Machine-learning estimates, not calculations

| crystal | functional | remark | work of separation [J/m²] |
|---|---|---|---|
| Pnma GdAlO3(100) on Pbcn CaNb2O6(010) | ML-predicted r²SCAN+rVV10 | - | 1.81 |
| Sb2Te(0001) [P-3m1]/molybdenum dioxide (100) [P42/mnm] interface | ML-predicted r²SCAN+rVV10 | - | 0.31 |
| Al(001) on CaTiO3(100) (orthorhombic perovskite structure) | ML-predicted r²SCAN+rVV10 | this method failed a lab check: a work of adhesion's change between two substrates | 1.12 |
| silver(110) [Fm-3m]/titanium nickel tin (110) [F-43m] interface | ML-predicted r²SCAN+rVV10 | this method failed a lab check: work of separation | 2.56 |